Surrogate-model predictions for known or invented materials

| Formula | Space group | Method | E_form [eV per atom] |
|---|---|---|---|
| C2H9HgKN | P21/c, #14 | ML-r2SCAN+rVV10 | -0.20 |